Estimates, from a fitted model

ML-estimated refractive index of Cl$_{19}$CuNa$_{2}$Ta$_{3}$ at 300 K: 1.82
ML-estimated refractive index of Zn$_{0.97}$Mg$_{0.0126}$Al$_{0.0014}$Fe$_{0.01}$Ca$_{0.006}$CO$_{3}$ at 300 K: 1.77